Calculated results with some random noise added

Formula & Space group & Case & Theory & Remark & Result \\
\hline
polar orthorhombic HfO2 & - & Ta_Hf-Zr_Hf complex & approximate HSE06 & - & binding energy (positive if they attract) (Ta_Hf(+1) + Zr_Hf(0) → Ta_Hf–Zr_Hf(+1)) -0.46 eV \\
Hf0.5Zr0.5O2 in hafnia's polar orthorhombic form, with Hf and Zr in alternate (001) planes & - & Sr_Hf substitutional defect paired with Mg occupying one Hf site at nearest-neighbour distance & approximate HSE06 & the host may rearrange around Mg_Hf–Sr_Hf(-2) & binding energy for Mg_Hf(-2) + Sr_Hf(0) → Mg_Hf–Sr_Hf(-2) 1.19 eV \\
4H-SiC & - & C on Si's site next to interstitial F & approximate HSE06 & C_Si–F_i can rearrange into a lower defect & binding energy for E_F pinned at the conduction band's bottom 0.04 eV \\
β-Ga2O3 & - & single N atom replacing O paired with interstitial Li at nearest-neighbour distance & approximate HSE06 & - & charge-neutral pair binding energy 2.66 eV \\
wurtzite GaN & P63mc & complex of a B atom occupying a Ga site and a C_N substitution & approximate HSE06 & B_Ga–C_N(+4) has rearranged away from the named sites; the host may rearrange around C_N(+3) & binding energy (positive if they attract) (Fermi level at the valence band's top) 2.55 eV \\
baddeleyite (ZrO2) & - & one F atom in place of a host O atom adjacent to Ca occupying one Zr site & approximate HSE06 & - & Fermi-level-dependent binding energy at the conduction band's bottom 0.66 eV \\
diamond cubic Si & Fd-3m & nearest-neighbour pair of the Zn_Si substitutional defect and Ge substituting for Si & approximate HSE06 & - & energy lowering upon pairing, Ge_Si(0) + Zn_Si(0) → Ge_Si–Zn_Si(0) -0.01 eV \\
α-Al2O3 & - & C_O substitutional defect in the first coordination shell of the Zr-on-Al substitution & approximate HSE06 & C_O–Zr_Al(+4) may not be converged; the host may rearrange around C_O–Zr_Al(+4) & association energy for C_O(+3) + Zr_Al(+1) → C_O–Zr_Al(+4) -1.06 eV \\